compound; space group; case; theory; remark; result
C2/m CuAl(10-1) on I4/mmm Ba3In2O6(001); -; -; ML-r2SCAN+rVV10 with HSE06 band edges; this method failed a lab check; φBn -0.36 eV
non-crystalline Ba-Al-Hf-La-O-N (cation ratio Ba:Al:Hf:La = 46:37:12:5, N/(N+O) = 0.22); -; -; ML-r2SCAN+rVV10; a learned potential made the glass; Young's modulus E 67 GPa
Y2PRu5Pt3; P2/m, monoclinic; -; ML-DFT (r2SCAN); -; plasma frequency ωp 3.55 eV
Zr4IrCu; I422, tetragonal; -; ML-DFT (r2SCAN); -; formation energy -0.42 eV/atom
SrWN3; P1, triclinic; -; ML-DFT (r2SCAN); -; compression modulus 109 GPa
InAlAs (62.5% In)/InGaAs (12.5% In) on In0.625Al0.375P(001); -; -; ML-HSE06 with spin–orbit coupling; this method failed a lab check; CBO (In0.125Ga0.875As relative to In0.625Al0.375As) -0.14 eV
BaAl(BO3)F2; P-62c, hexagonal; vanadium substitutional on aluminum; ML-hybrid DFT (HSE06); further charges may be stable; transition level ε(1+/0) measured from the VBM 3.07 eV
Al0.375Ga0.625As0.8125P0.1875/Ga0.0625Al0.9375As0.5625Sb0.4375 on In0.4375Ga0.5625P(001); -; -; ML-HSE06 with spin–orbit coupling; this method failed a lab check; VBO (Al0.375Ga0.625As0.8125P0.1875 relative to Ga0.0625Al0.9375As0.5625Sb0.4375) -0.48 eV
GaSi3/a-Al2O3 gate stack, with 7 O/nm² at the interface; -; -; ML-DFT (r2SCAN); "a learned potential made the glass; this method failed a lab check"; EWF 4.28 eV
BaRu3Au2; P6/mmm, hexagonal; -; ML-DFT (r2SCAN); -; compression modulus 126 GPa
β-Al0.75In0.25GaO3/β-(Al0.625Ga0.375)2O3 on β-Ga2O3(−201); -; -; an ML model of a dielectric-dependent hybrid with spin–orbit coupling; this method failed a lab check; VBO (β-Al0.75In0.25GaO3 relative to β-Al1.25Ga0.75O3) 0.34 eV
LaNbO4; P2_1/c, monoclinic; La_{Nb}; ML-r2SCAN with HSE06 band edges; further charges may be stable; transition level ε(0/1−) measured from the VBM 1.24 eV